Machine-learning estimates, not calculations

crystal & method & remark & work of separation [J m-2] \\
\hline
Ir$_{3}$Si(101) covered by Ni$_{3}$Ge(110) & estimated r²SCAN+rVV10 & - & 4.79 \\
MgAl$_{2}$Se$_{4}$(0001) covered by Co$_{2}$MnSi(211) & estimated r²SCAN+rVV10 & this method failed a lab check: work of separation & 0.57 \\
trichromium silicide (100) covered by diyttrium carbide (0001) & estimated r²SCAN+rVV10 & - & 3.21 \\
SrNbO$_{3}$(010) covered by vanadium(110) & estimated r²SCAN+rVV10 & - & 3.29 \\
iron(100) covered by Y$_{2}$BiO$_{2}$(103) & estimated r²SCAN+rVV10 & - & 2.05 \\
PtSb(10-11) covered by palladium diantimonide (100) & estimated r²SCAN+rVV10 & - & 1.63 \\
P-3m1 HfTe2(0001) on I-4 Ni3P(110) & estimated r²SCAN+rVV10 & - & 0.86 \\
titanium dioxide (110) [P4$_{2}$/mnm] covered by Ir$_{3}$Si(110) & estimated r²SCAN+rVV10 & this method failed a lab check: work of separation & 1.47 \\
potassium tetrachloropalladate(II) (100) covered by aluminum(111) & estimated r²SCAN+rVV10 & this method failed a lab check: work of separation & 0.4 \\
copper aluminum disulfide (110) covered by TiTc(110) & estimated r²SCAN+rVV10 & this method failed a lab check: work of separation & 2.32 \\
TaN-terminated ditantalum nitride (10−11) (ε-Fe2N type) with an aluminum(001) overlayer & estimated r²SCAN+rVV10 & this method has passed no lab check, and failed one on pairs that react & 2.45 \\
titanium(0001) covered by Co$_{2}$AlSi$_{2}$(0001) & estimated r²SCAN+rVV10 & - & 4.47 \\
C2/m CuAl(11-2) on R-3m LiPb(11-20) & estimated r²SCAN+rVV10 & - & 1.51 \\
arsenic telluride (001) covered by TiIr$_{3}$(100) & estimated r²SCAN+rVV10 & this method failed a lab check: work of separation & 3 \\
P-4m2 AlInAs2(001) [zincblende (100)] on P-4m2 AlGaAs2(001) [zincblende (100)] & estimated r²SCAN+rVV10 & - & 1.1 \\
Ce(001) on LaScO3(010) (orthorhombic perovskite structure) & estimated r²SCAN+rVV10 & this method failed a lab check: a work of adhesion's change between two substrates & 2.23 \\